Surrogate-model predictions

estimated HSE06 run on beta-Ga2O3, complex of aluminum at a gallium site and a fluorine atom at an interstitial site (remark: shallow levels aren't counted) finished: 0/-1 ionization level above the VBM = 1.37 eV
ML-predicted HSE06 run on Cu2O (space group Pn-3m), V_O defect and N on the O sublattice side by side (remark: shallow levels aren't counted) finished: thermodynamic +1/0 level above the valence band = 0.2 eV
surrogate HSE06 run on A-La2O3, nearest-neighbour pair of one H atom in an interstitial position and substitutional Be on the La site finished: binding energy (positive if they attract) (Be_La(+1) + H_i(+1) → Be_La–H_i(+2)) = 0.84 eV
estimated r2SCAN run on rock-salt MgO, Fe on Mg moving with a neighbouring V_Mg in charge state +1 finished: energy barrier for diffusion (excluding formation) = 2.79 eV
ML-estimated HSE06 run on hexagonal GaN, Fe on Ga's site next to Nb on Ga's site finished: charge-conserving binding energy for Fe_Ga(0) + Nb_Ga(+2) → Fe_Ga–Nb_Ga(+2) = 0.12 eV
estimated HSE06 run on bulk hexagonal BN, O_N-Fe_i complex finished: neutral binding energy = 1.54 eV
estimated r2SCAN run on fcc Au, K_Au–V_Au complex finished: hopping barrier for long-range diffusion = 1.45 eV
ML-predicted HSE06 run on bixbyite Sc2O3, interstitial Cr with substitutional Na on the Sc site as its nearest neighbour finished: charge-neutral pair binding energy = 6.73 eV